Values estimated by a neural network for known or invented materials (not simulated directly)

compound	space group	functional	result
S3SeCl5	Pmn21	ML-r2SCAN+U	estimated V(dE_g/dV) 0.65 eV
Ba5NaHf3Zn3Si6	Cmcm, no. 63	ML-r2SCAN+rVV10	cohesive energy of the solid 4.20 eV per atom
KBaBe3B3O9	Pnma, no. 62	ML-r2SCAN shifted to the HSE06 gap	direct-transition absorption onset at α = 1 × 10⁴ cm⁻¹ 7.37 eV
Sc2RuCd	P4/mmm	ML-r2SCAN meta-GGA	universal anisotropy factor A_U 0.57